ML estimates for real and hypothetical materials

[ML-HSE06 hybrid DFT] orthorhombic Ba1 O4 Rb1 Sb1 in P212121: predicted E_g = 4.72 eV
[ML-HSE06 hybrid DFT] hexagonal Cs6 K3 La1 Sb4 in P63/mmc: predicted E_g = 1.35 eV
[ML-HSE06 hybrid DFT] orthorhombic Al2 Ba1 Li3 Mo4 N17 Si6 in Pmma: predicted E_g = 1.60 eV
[ML-DD-r²SCANH with spin-orbit coupling] rhombohedral F8 Mg1 Y2 in R3c: predicted E_g = 11.26 eV
[ML-HSE06 hybrid DFT] AgO in C2/m: predicted E_g = 0.25 eV
[ML-HSE06 hybrid DFT] hexagonal Br4 Cu2 Dy1 H1 Se4 in P63/mmc (remark: 4f levels left out): predicted E_g = 2.02 eV
[ML-G0W0 with spin-orbit coupling] cubic Cs2 Sb1 Tl1 in Fm-3m: predicted E_g = 1.29 eV
[ML-HSE06 hybrid DFT] monoclinic Co1 P1 Te1 in P21: predicted E_g = 0.72 eV
[ML-HSE06 hybrid DFT] LiAuI4 in P21/c: predicted E_g = 1.19 eV
[ML-HSEsol] triclinic Ba8 Ga16 O1 Se16 Te15 in P1: predicted E_g = 2.15 eV
[ML-HSE06 hybrid DFT] tetragonal Al8 Ge3 Mg4 N16 Ti1 in P-4: predicted E_g = 4.44 eV
[ML-HSE06 hybrid DFT] rhombohedral B2 H8 K1 Rb1 in R-3m: predicted E_g = 7.40 eV
[ML-HSE06 hybrid DFT] tetragonal Ba2 O4 Zr1 in I4/mmm: predicted E_g = 4.62 eV
[ML-HSE06 with spin-orbit coupling] CaSiTeO6 in P312: predicted E_g = 5.60 eV
[ML-HSE06 hybrid DFT] orthorhombic Ag1 Ba1 Cu2 P2 Sc3 in C222: predicted E_g = 0.00 eV
[ML-HSE06 hybrid DFT] trigonal Al1 F6 In1 Mo1 in P3m1: predicted E_g = 3.83 eV
[ML-G0W0 with spin-orbit coupling] orthorhombic Ca1 La1 O11 Sr5 Tc1 in Pmm2: predicted E_g = 3.00 eV
[ML-HSE06 hybrid DFT] C13H17Y3OS in P-1: predicted E_g = 3.86 eV
[ML-HSE06 hybrid DFT] orthorhombic Be1 Eu1 Ge1 Se4 in Fddd: predicted E_g = 1.42 eV
[ML-DD-RSH-CAM] trigonal Ge3H20C20N20 in P-3: predicted E_g = 7.07 eV
[ML-evGW0] orthorhombic Cs1 Li1 Te3 Th1 in Cmcm: predicted E_g = 3.02 eV
[ML-HSE06 hybrid DFT] orthorhombic Dy1 O20 Ti4 Yb7 in Cmcm (remark: 4f levels left out): predicted E_g = 4.35 eV
[ML-HSE06 hybrid DFT] orthorhombic Hf1 Rb2 S4 in Pbca: predicted E_g = 3.05 eV
[ML-HSE06 hybrid DFT] Bi3H13C13SO2 in Imm2: predicted E_g = 2.54 eV
[ML-DD-r²SCANH with spin-orbit coupling] Na3Ba2SrTi3Sb3O18 in P3m1: predicted E_g = 4.58 eV
[ML-HSE06 hybrid DFT] monoclinic Ce1 Fe1 N3 in C2/m: predicted E_g = 0.97 eV
[ML-HSE06 hybrid DFT] monoclinic Ce2 Fe2 Ge1 S9 Sn3 in C2/c: predicted E_g = 1.99 eV
[ML-HSE06 hybrid DFT] KCu5TcI6Cl4 in Pccm: predicted E_g = 1.42 eV
[ML-HSE06 hybrid DFT] monoclinic Ag5 Bi1 S5 in C2/m: predicted E_g = 0.00 eV
[ML-HSE06+D3] Li6Ca4Te6PdS2 in Cc: predicted E_g = 1.25 eV
[ML-HSE06 hybrid DFT] Ag3In2(VO4)3 in Ia-3d: predicted E_g = 3.38 eV
[ML-G0W0 with spin-orbit coupling] monoclinic O32 P8 Ru1 Sb7 in Cm: predicted E_g = 3.21 eV